HfBiTiOxNy glass (Hf:Bi:Ti = 41:36:23, O:N = 46:54)
functional: ML-r²SCAN+rVV10
remark: a learned potential made the glass
density (d): 8.3 g/cm3

F-43m LiZnN(110) on P63/mmc MoTe2(0001)
functional: ML-r²SCAN+rVV10
remark: this method failed a lab check
ideal work of separation (W_sep): 0.5 J m-2

Zr2Ti2Co [C2/m]
functional: ML-DFT (r2SCAN)
compression modulus: 110 GPa

Pa2InO6 [P-3m1]
functional: ML-DFT (r2SCAN)
heat of formation: -3.3 eV per atom

Ru6Cu5Bi [Cmmm]
functional: ML-DFT (r2SCAN)
plasma frequency ωp: 3.9 eV

Sc2Zn2SbAsO2 [P-1]
functional: ML-hybrid DFT (HSE06)
heat of formation: -1.8 eV per atom

LaVAl2 [Cmcm]
functional: ML-DFT (PBEsol)
heat of formation: -0.2 eV per atom

Be3ZnW8O28 [P21/m]
functional: ML-r²SCANh
remark: without LO-TO splitting
ω_max(Γ): 1105 1/cm